Ni2Pt3 [I4/mmm], (103) surface / ML-DFT (r2SCAN) / r2SCAN-calculated hydrogen adsorption energy ΔE_H -0.55 eV
K<sub>2</sub>U<sub>2</sub>HfS<sub>6</sub> [#5] / ML-r²SCAN+rVV10 / formation enthalpy -1.81 eV atom⁻¹
P3SnN [Cmcm], neutral N vacancy, N-rich / ML-DFT (r2SCAN) / formation energy 1.75 eV
melt-quenched amorphous Ge<sub>0.2</sub>As<sub>0.5</sub>Se<sub>0.09</sub>S<sub>0.21</sub> / an ML model of a learned potential / density ρ 4.07 g/cm^3
CaGeIn<sub>4</sub> [#63] / ML-DFT (r2SCAN) / plasma energy 5.07 eV
Sn4N2F [R-3m] / ML-r²SCAN+rVV10 / incompressibility 54 GPa
amorphous W55P10Ti27Hf8 / ML-DFT (r2SCAN) (remark: a learned potential made the glass) / density ρ 13.39 g/cm^3
(10-1) ordered Mg<sub>0.5</sub>Cd<sub>0.5</sub>Te<sub>1.5</sub>Se<sub>0.5</sub> surface [#6], from the bulk band edges / ML-DFT (r2SCAN) / IP 5.26 eV
YCd7In5 [Imm2], neutral In vacancy, In-rich / ML-DFT (r2SCAN) / formation energy 0.13 eV
fcc copper, dilute Mo solute / ML-DFT (r2SCAN) / solution energy E<sub>sol</sub> (elemental solute reference) 2.04 eV
PtRh2 [Fd-3m], (111) surface / ML-DFT (r2SCAN) / WF 5.23 eV
Y2B3O2 [Cmmm] / ML-DFT (LDA) / shear elastic modulus 115 GPa